Predictions of a model fitted to DFT for possibly hypothetical materials (not first-principles results)

At the ML-HSE06 + spin-orbit coupling level, GaAs0.25Sb0.75/Al0.0625Ga0.9375Sb on InP(110) (remark: this method failed a lab check) shows a barrier height for holes going from GaAs0.25Sb0.75 to Al0.0625Ga0.9375Sb of -0.2 eV.

At the ML-HSE06 level, a K atom occupying a Ba lattice site in tetragonal Sn3Ba4O10 (I4/mmm) (remark: further charges may be stable) shows a charge-state transition level (-/0) referenced to the VBM of 0.5 eV.

According to ML-r2SCAN+rVV10, amorphous In–Si (23 at.% In and 77 at.% Si) (remark: a learned potential made the glass) has a material density of 4.3 g/cm3.

At the ML-DD-RSH-CAM level, a Mo atom occupying a vanadium lattice site in tetragonal VAlO4 (I-4) (remark: further charges may be stable) shows a charge-state transition level (0/+) referenced to the VBM of 5.5 eV.